A fitted model's guesses for materials that may not exist

[ML-r2SCAN] crystalline LaCu on amorphous HfO2 (remark: a learned potential made the glass): unrelaxed work of adhesion = 3.2 J m-2
[an ML model of a learned potential] melt-quenched amorphous As₄₄Sb₁₀Se₄₆ (at.%): mass density = 4.5 g cm⁻³
[ML-r2SCAN] VWPt6 (space group P-6m2): predicted electronic band gap = 0.0 eV
[ML-r2SCAN] Mg₈Si₇Mo₂O₂₈ (space group Cmcm), temperature: 300: isotope-pure κ_ph at T = 300 K, averaged over directions (BTE, r2SCAN) = 6 W m-1 K-1
[ML-r2SCAN] La₆Ti₄VBi₁₈ (space group P2₁/m): modulus of rigidity = 29 GPa
[ML-r²SCAN with HSE06's shift] amorphous Sn oxynitride with 32% N (remark: a learned potential made the glass; this method failed a lab check): predicted Tauc gap = 1.9 eV
[ML-r²SCAN+D4] U₃Sn₂Bi₂Pt₃ (space group I-43d): modulus of rigidity = 40 GPa
[ML-r²SCAN on a learned potential's paths] PtGe (space group P6₃/mmc), Pt vacancy migration, path: the easiest: diffusion energy barrier = 1.3 eV
[ML-r²SCAN+rVV10] MgO₂H₂(0001) [P-3m1] deposited on IrO₂(110) [P4₂/mnm] (remark: this method failed a lab check): work of separation W_sep = 0.8 J m-2
[ML-r2SCAN] U₃Zr₅N₈ (space group R-3m), (01-12) face: surface energy = 1.6 J m-2
[ML-r2SCAN] K₃Na₃S₂O₉ (space group R-3c): m_h = 13 m₀
[ML-r2SCAN] Sc₄N₅ (space group I4/m): electron-phonon resistivity at 300 K = 62 micro-ohm cm
[ML-r2SCAN] CaCoPH (space group P4/nmm), (1 0 2) face: surface energy = 0.9 J m-2
[ML-r²SCAN+rVV10] C₈H₄Br₃N (space group P2₁/c): m_h = 5 m₀
[ML-r²SCAN+rVV10] amorphous Ga67Hf31La2 oxide (remark: a learned potential made the glass): elastic modulus = 121 GPa
[ML-r²SCAN with HSE06 band edges] Rb₃TlTh₂Se₆ (space group C2/m), Tl vacancy (remark: further charges may be stable): charge-state transition level (0/-1) referenced to the VBM = 0.3 eV
[ML-r²SCAN with HSE06's shift] melt-quenched amorphous (Ta₂O₅)₀.₆₇(Nb₂O₅)₀.₂₂(La₂O₃)₀.₁₁ (remark: a learned potential made the glass; this method failed a lab check): predicted Tauc gap = 4.5 eV
[ML-HSE06] SrHgNiO₃ (space group P3m1) (remark: without LO-TO splitting): highest-frequency Γ mode without LO–TO splitting = 669 cm^-1
[ML-r2SCAN] fcc Ga, dilute solid solution of iridium: impurity solution energy relative to its pure element = -0.9 eV
[ML-RPBE] Cr₂GeC (space group P6₃/mmc), (0001) face: adsorption energy of atomic nitrogen at the GGA-RPBE level = -1.1 eV
[ML-HSE06] Sr₃GaN₃ (space group P6₃/m), N vacancy (remark: further charges may be stable): charge-state transition level (0/-1) referenced to the VBM = 1.8 eV
[ML-r2SCAN] MgAcScZrO6 (space group P1): bulk modulus K = 163 GPa
[ML-r²SCAN with HSE06 band edges] V₂AlC/diamond(001) Schottky junction (remark: this method failed a lab check): n-type barrier height = 3.9 eV
[ML-r²SCAN+rVV10 with HSE06 band edges] HgCdTe₂ (space group P-1), Hg-on-Cd antisite defect, under the most favorable growth conditions for the defect (remark: further charges may be stable): defect formation enthalpy with the Fermi energy at midgap = 0.0 eV
[ML-HSE06] C13H14P2N4OZn (space group P2/c): predicted electronic band gap = 4.1 eV
[ML-r2SCAN] La₃Zn₆As₄P₂O₃ (space group Pmmm): modulus of rigidity = 36 GPa
[ML-r2SCAN] ErPtZn (space group Pnma): ΔH_f = -1.1 eV atom⁻¹
[ML-r²SCAN with HSE06's shift] melt-quenched amorphous As₁₄Te₅₁Se₃₅ (at.%) (remark: a learned potential made the glass; this method failed a lab check): predicted Tauc gap = 0.7 eV
[ML-r2SCAN] Ta₂Zr (space group C2/m): plasma frequency = 4.4 eV
[ML-r2SCAN] LiAu₃TiTe₄ (space group P-43m), (2 1 0) face: meta-GGA (r2SCAN) adsorption energy for *F = -0.9 eV
[ML-r2SCAN] CsCu₂Sb (space group C2/c): bulk modulus K = 22 GPa
[ML-RPBE] LaNi2Pt2 (space group I4/mmm), (001) surface: RPBE E_ad(CH₃) = 0.6 eV